ML estimates

## Al20Cu3Sc16Si in #115
ML-r²SCAN results
highest plasma frequency: 2.71 eV